{"compound": "RaH2", "space_group": "P4/ncc, #130", "method": "ML-DFT-r2SCAN", "hole eff. mass [m_0]": 0.69}
{"compound": "AuCr2HS4", "space_group": "P-6m2", "system": "neutral Au vacancy, Au-rich", "method": "ML-DFT-r2SCAN", "E_f [eV]": 1.05}
{"compound": "calcium thioaluminate (CaAl2S4)", "space_group": "Fddd, #70", "system": "gadolinium atom occupying a calcium lattice site", "method": "ML-DFT-HSE06", "remark": "further charges may be stable; 4f levels left out", "(+1/0) charge transition level above the VBM [eV]": 3.74}
{"compound": "Si11H8FP3O", "space_group": "Pc, #7", "method": "ML-r2SCAN+rVV10", "electron band mass [m_0]": 0.97}